The following values are all machine-learning estimates of the named functional's results, rather than calculations or measurements. Some random noise has been added.

The ML-estimated HSE06 prediction for the complex binding energy (sum of the two neutral formation energies minus that of the neutral pair) of the Au-on-In substitution and the Sr-on-In substitution on neighbouring sites in InP (F-43m) is 0.5 eV.
We report the ML-estimated HSE06 defect-pair binding energy for the 1NN complex of an interstitial F atom with interstitial Hf in monoclinic ZrO2 (remark: all defects neutral) as 4.8 eV.
Q: What is the ML-estimated HSE06 pairing energy (isolated neutral defects minus neutral pair, positive if bound) for a defect pair in monolayer WS2 with an extra Zn atom on the monolayer next to one Au atom adsorbed on the sheet? A: 2.1 eV.
Checked the ML-estimated HSE06 binding energy (cost of moving the two defects far apart, all species neutral) for the nearest-neighbour configuration of the Ga monovacancy and an interstitial Cr atom in zinc-blende GaAs and got about 4.4 eV.
In the ML-estimated HSE06 description of the 1NN complex of interstitial Cu with the Nb_Ti substitutional defect in SrTiO3, the complex binding energy (sum of the two neutral formation energies minus that of the neutral pair) is 0.0 eV.
At the ML-estimated HSE06 level, the pair dissociation energy (energy needed to split the neutral pair into isolated neutral defects) for the As_Te substitutional defect next to the H-on-Te substitution in ZnTe is about 1.2 eV.
ML-estimated HSE06 predicts the association energy (energy released on pairing, with all species neutral) for the nearest-neighbour configuration of an extra Ni atom on the monolayer and substitutional Co on the W site in monolayer WSe2 to be about 3.1 eV.
For Mo at a site normally held by Al paired with one C atom in an interstitial position at nearest-neighbour distance in θ-Al2O3, the defect-pair binding energy (all species neutral, positive for attraction) at the ML-estimated HSE06 level of theory is about 2.7 eV.
Modelling an extra C atom between lattice sites and an extra Ta atom between lattice sites on neighbouring sites in BN (F-43m) with ML-estimated HSE06, one finds that the binding energy (cost of moving the two defects far apart, all species neutral) is 3.4 eV.
For ZnTe with one C atom in place of a host Te atom sitting right next to an interstitial F atom, the ML-estimated HSE06 pair binding strength (energy by which the neutral pair lies below its separate neutral constituents) is 1.37 eV.
Using ML-estimated HSE06, we find that the binding energy for monolayer MoS2 with an extra Na atom on the monolayer sitting right next to a single Zr adatom (remark: all defects neutral) is 1.6 eV.
Our ML-estimated HSE06 estimate of the pair binding energy for O substituting for S and Sb substituting for S side by side in bulk 2H-MoS2 (remark: all defects neutral) is -0.33 eV.
The entry for a complex of Si at a site normally held by N and Zn occupying one Al site at nearest-neighbour separation in AlN (P63mc) records the ML-estimated HSE06 pair dissociation energy (energy needed to split the neutral pair into isolated neutral defects) as 2.2 eV.
